Estimated by a model fitted to DFT

P-6m2 MoC(10-10) on Pnma BaCu2S2(001) was studied in surrogate r²SCAN+rVV10 (remark: this method failed a lab check: work of separation), where its work of separation equals 2.02 J/m².
I4/m Hf5Te4(100) on F-43m GaSb(110) was studied in surrogate r²SCAN+rVV10 (remark: this method failed a lab check: work of separation), where its work of separation equals 0.52 J/m².
Li$_{2}$S(111)/SrSb$_{2}$O$_{6}$(11$\bar{2}$0) was studied in surrogate r²SCAN+rVV10, where its work of separation equals 0.7 J/m².
Ru(10$\bar{1}$0)/Hf$_{2}$S(10$\bar{1}$2) was studied in surrogate r²SCAN+rVV10, where its work of separation equals 4.58 J/m².
Pnma CaZrO3(010) on F-43m VFeSb(100) was studied in surrogate r²SCAN+rVV10, where its work of separation equals 1.73 J/m².
Ge$_{4}$As$_{2}$Te$_{7}$(0001)/CaMg$_{2}$Sb$_{2}$(0001) was studied in surrogate r²SCAN+rVV10, where its work of separation equals 0.42 J/m².
Within surrogate r²SCAN+rVV10, Sr$_{2}$NBr(0001)/Sc$_{2}$Se$_{3}$(001) is found to have a work of separation of 0.42 J/m².
Within surrogate r²SCAN+rVV10, Fd-3m HfMo2(110) on P63mc CdS(11-20) (remark: this method failed a lab check: work of separation) is found to have a work of separation of 2.44 J/m².
TiSi(001)/Cu(100) was studied in surrogate r²SCAN+rVV10, where its work of separation equals 2.92 J/m².
Within surrogate r²SCAN+rVV10, Mo(110)/Fe$_{2}$B(001) is found to have a work of separation of 5.35 J/m².
R-3 MnTiO3(01-12) on I-42d MgGeP2(100) was studied in surrogate r²SCAN+rVV10, where its work of separation equals 1.03 J/m².
Within surrogate r²SCAN+rVV10, PtSe$_{2}$(0001)/cubic GaN(111)A (remark: this method failed a lab check: work of separation) is found to have a work of separation of 1.34 J/m².